Fe2 Ga2 Hg1 P4 S1 (space group R3m) | ML-r²SCAN | maximum thin-film energy harvesting figure of merit 0.58 GPa
AgGa(SeO3)2 (space group P-1) | ML-r²SCAN | maximum phonon frequency 848 cm-1
Ag3 Al1 Ge1 Sr6 Ti3 (space group P4mm) | ML-r²SCAN | dip reflectivity R_dip 41.8 %
Ga1 In1 S2 Te2 Zn1 (space group C2) | ML-r²SCAN | elastic constant C66 29.9 GPa